amorphous SiO2/HfO2 with an oxide layer of 75% Po and 25% Ba / ML-DFT-r2SCAN (remark: a learned potential made the glass; this method failed a lab check; the HfO2 is largely crystalline) / threshold-voltage change (ΔV$_{TH}$): -1.049 V
amorphous SiO2/HfO2 with an oxide layer of 75% B and 25% Th / ML-DFT-r2SCAN (remark: a learned potential made the glass; this method failed a lab check; the HfO2 is largely crystalline) / threshold-voltage change (ΔV$_{TH}$): -0.261 V